Estimates for ideal, clean interfaces

compound	theory	ideal work of separation (W_sep) [J m-2]
orthorhombic InS(010) on a monoclinic Bi2In4S9(001) substrate	ML-estimated r2SCAN+rVV10	0.77